Approximate values from a learned model for possibly hypothetical materials (not first-principles results)

[ML-r²SCAN+rVV10] ZrS2O8 in P-31c: mean electron effective mass = 1.33 m_e
[ML-DFT (r2SCAN)] RbAgH3 in I4/mmm: mean electron effective mass = 0.33 m_e